ML-r2SCAN meta-GGA gives CaAg₂Te₂(011̄1) surface (space group P3̄m1, #164) an ionization potential (IP) of 4.8 eV.
ML-r2SCAN meta-GGA predicts that pyrochlore Sc₂Ge₂O₇(110) surface has an ionization potential (IP) of 6.5 eV.
ML-r2SCAN meta-GGA predicts that La₂Zn₂CdHgS₇(010) surface (space group Pmn2₁, #31) has an ionization potential (IP) of 6.2 eV.
ML-r2SCAN meta-GGA predicts that Rb₂Cu₂TiSe₄(113) surface (space group P4₂/mcm, #132) has an ionization potential (IP) of 4.0 eV.